Estimated by a model fitted to DFT

compound	theory	remark	W_sep [J/m^2]
Al(110)/Sr₃As₄(110)	surrogate r²SCAN+rVV10	this method failed a lab check: work of separation	0.9